Estimates, from a fitted model

# ML-estimated atomic volume Ω [Å³ per atom]; ML-estimated formation energy [eV/atom]
K2PdBrCl3 30.0 -1.58
Na7Sn2Te3F27 14.62 -2.57
C6H4MnI 13.92 0.07
Rb2CaB4H20N4 10.67 -0.41
CrC4N0.95F0.05O5 15.94 -0.98
Zr2CrH12C5Cl3 11.68 -0.52
Cl5Eu3Ge2S6 25.1 -1.66
Rb4CdI6 44.6 -1.48
RbAgSe 28.4 -0.79
RbCrAg2S4 24.5 -0.61
CsMn2GaTe4O12 16.15 -1.58
LaGeO3F 13.85 -3.13
Sc4Co 21.2 -0.23
C2/c Rb3InP2 35.3 -0.50
LiCaGeHO4 11.16 -2.33
Br3O7Pd2Y3 17.30 -2.29
LaZn2InO6 12.54 -2.26
Ge5S4 21.6 -0.30
La2Te5I2PdO13 18.58 -1.65
NaB6Br6 22.3 -0.57
Rb2Ni0.4Co0.6As2 29.4 -0.48
Yb4Ge6Pt7 17.87 -0.92
SiAu5 16.54 0.00
K4Si2Au7 25.2 -0.33